Estimated by a model fitted to DFT

Compound & Method & Work of separation [J/m²] \\
\hline
cubic Bi$_{2}$Ru$_{2}$O$_{7}$(100) on a cubic TaN(100) substrate & ML-r2SCAN+rVV10 & 2.67 \\